ordered InAs<sub>0.75</sub>P<sub>0.25</sub> in Pmm2, S substituting for P (SP), in the growth that favours it most
functional: ML-r²SCAN+rVV10 with HSE06 band edges
remark: further charges may be stable
charge-state -1 formation energy (E<sub>F</sub> at the VB maximum): 2.30 eV

InAs (indium(III) arsenide) in P6<sub>3</sub>mc, Co substituting for As (CoAs), in the growth that favours it most
functional: ML-r²SCAN+rVV10 with HSE06 band edges
remark: further charges may be stable
charge-state -1 formation energy (E<sub>F</sub> at the VB maximum): 2.26 eV

Cd3Se2S in Cc, F on S's site, in the growth that favours it most
functional: ML-r²SCAN+rVV10 with HSE06 band edges
remark: further charges may be stable
charge-state -1 formation energy (E<sub>F</sub> at the VB maximum): 3.21 eV

Cu<sub>2</sub>HgSiSe<sub>3</sub>S in Cm, N substituting for Se (NSe), in the growth that favours it most
functional: ML-r²SCAN with HSE06 band edges
remark: further charges may be stable
charge-state -1 formation energy (E<sub>F</sub> at the VB maximum): 3.48 eV

Y<sub>6</sub>WO<sub>12</sub> in R32, W vacancy (VW), in the growth that favours it most
functional: ML-r²SCAN with HSE06 band edges
remark: further charges may be stable
charge-state -1 formation energy (E<sub>F</sub> at the VB maximum): 9.55 eV

Cs<sub>2</sub>Te<sub>3</sub> in Cmc2<sub>1</sub>, O substituting for Te (OTe), in the growth that favours it most
functional: ML-r²SCAN+rVV10 with HSE06 band edges
remark: further charges may be stable
charge-state -1 formation energy (E<sub>F</sub> at the VB maximum): 2.37 eV

CsAgTe in R-3m, Te vacancy (VTe), in the growth that favours it most
functional: ML-r²SCAN+rVV10 with HSE06 band edges
remark: further charges may be stable
charge-state -1 formation energy (E<sub>F</sub> at the VB maximum): 3.28 eV

Bi2O3 in Pccn, C on Bi's site, in the growth that favours it most
functional: ML-r²SCAN with HSE06 band edges
remark: further charges may be stable
charge-state -1 formation energy (E<sub>F</sub> at the VB maximum): 5.52 eV

YCuSe2 in C2/m, Mg on Y's site, in the growth that favours it most
functional: ML-r²SCAN with HSE06 band edges
remark: further charges may be stable
charge-state -1 formation energy (E<sub>F</sub> at the VB maximum): 1.12 eV

Rb<sub>4</sub>Th<sub>2</sub>(P<sub>2</sub>Se<sub>6</sub>)<sub>3</sub> in P-1, F substituting for Se (FSe), in the growth that favours it most
functional: ML-r²SCAN+rVV10 with HSE06 band edges
remark: further charges may be stable
charge-state -1 formation energy (E<sub>F</sub> at the VB maximum): 2.41 eV

Be<sub>3</sub>As<sub>2</sub>Se<sub>8</sub> in P4/m, antisite Se on the Be sublattice (SeBe), in the growth that favours it most
functional: ML-r²SCAN+rVV10 with HSE06 band edges
remark: further charges may be stable
charge-state -1 formation energy (E<sub>F</sub> at the VB maximum): 2.49 eV

Sr<sub>2</sub>Zn<sub>2</sub>As<sub>3</sub> in C2/m, C substituting for As (CAs), in the growth that favours it most
functional: ML-r²SCAN with HSE06 band edges
remark: further charges may be stable
charge-state -1 formation energy (E<sub>F</sub> at the VB maximum): 3.42 eV

ordered GaP<sub>0.125</sub>As<sub>0.875</sub> in F-43m, As vacancy (VAs), in the growth that favours it most
functional: ML-r²SCAN with HSE06 band edges
remark: further charges may be stable
charge-state -1 formation energy (E<sub>F</sub> at the VB maximum): 3.46 eV

CuGaAl<sub>2</sub>S<sub>5</sub> in C2, Be substituting for Al (BeAl), in the growth that favours it most
functional: ML-r²SCAN with HSE06 band edges
remark: further charges may be stable
charge-state -1 formation energy (E<sub>F</sub> at the VB maximum): 1.39 eV

CaSc<sub>2</sub>ZrO<sub>6</sub> in R3, H at an interstitial site (H<sub>i</sub>), in the growth that favours it most
functional: ML-r²SCAN with HSE06 band edges
remark: further charges may be stable
charge-state -1 formation energy (E<sub>F</sub> at the VB maximum): 5.94 eV

HgCdS2 in Pmn21, Ni on Cd's site, in the growth that favours it most
functional: ML-r²SCAN+rVV10 with HSE06 band edges
remark: further charges may be stable
charge-state -1 formation energy (E<sub>F</sub> at the VB maximum): 2.06 eV

Ba3Sn2P4 in P21/c, interstitial H, in the growth that favours it most
functional: ML-r²SCAN+rVV10 with HSE06 band edges
remark: further charges may be stable
charge-state -1 formation energy (E<sub>F</sub> at the VB maximum): 2.38 eV

ordered ZnSe<sub>0.5</sub>S<sub>0.5</sub> in P-4m2, N substituting for Se (NSe), in the growth that favours it most
functional: ML-r²SCAN with HSE06 band edges
remark: further charges may be stable
charge-state -1 formation energy (E<sub>F</sub> at the VB maximum): 2.96 eV

SrYF<sub>5</sub> in C2/c, Zr substituting for Y (ZrY), in the growth that favours it most
functional: ML-r²SCAN with HSE06 band edges
remark: further charges may be stable
charge-state -1 formation energy (E<sub>F</sub> at the VB maximum): 9.52 eV

Ba2ZnSb2 in Ibam, interstitial H, in the growth that favours it most
functional: ML-r²SCAN+rVV10 with HSE06 band edges
remark: further charges may be stable
charge-state -1 formation energy (E<sub>F</sub> at the VB maximum): 1.59 eV

BaGeTeO<sub>6</sub> in P312, Na substituting for Ba (NaBa), in the growth that favours it most
functional: ML-r²SCAN with HSE06 band edges
remark: further charges may be stable
charge-state -1 formation energy (E<sub>F</sub> at the VB maximum): 3.65 eV

AgSbSe2 in C2/c, Ag vacancy, in the growth that favours it most
functional: ML-r²SCAN with HSE06 band edges
remark: further charges may be stable
charge-state -1 formation energy (E<sub>F</sub> at the VB maximum): 0.55 eV

Ca<sub>2</sub>BiF in P2<sub>1</sub>/c, H at an interstitial site (H<sub>i</sub>), in the growth that favours it most
functional: ML-r²SCAN+rVV10 with HSE06 band edges
remark: further charges may be stable
charge-state -1 formation energy (E<sub>F</sub> at the VB maximum): 1.69 eV

AgGaTeSe in Cc, Sr substituting for Ag (SrAg), in the growth that favours it most
functional: ML-r²SCAN+rVV10 with HSE06 band edges
remark: further charges may be stable
charge-state -1 formation energy (E<sub>F</sub> at the VB maximum): 3.97 eV